Estimates for ideal, clean interfaces

Within ML-predicted r²SCAN+rVV10, IrAs3(100) (Im-3) covered by TaN(100) (Fm-3m) (remark: this method failed a lab check: work of separation) is found to have an ideal work of separation (W_sep) of 1.73 J/m^2.

AgCuS(010) (Cmcm) covered by CdCN2(01-12) (R-3m) was studied in ML-predicted r²SCAN+rVV10, where its ideal work of separation (W_sep) equals 0.41 J/m^2.

Within ML-predicted r²SCAN+rVV10, Ti2GaC(10-10) (P6_3/mmc) covered by La(110) (Fm-3m) is found to have an ideal work of separation (W_sep) of 2.11 J/m^2.

TiN(100) (Fm-3m) covered by Zr9S2(001) (I4_1/amd) was studied in ML-predicted r²SCAN+rVV10, where its ideal work of separation (W_sep) equals 2.79 J/m^2.